Machine-learning estimates for known or invented materials.

Rh₅Ir₃₅Bi₈Ca₁₆ (I4̄) by ML-r²SCAN => volume per atom 19 Å³ per atom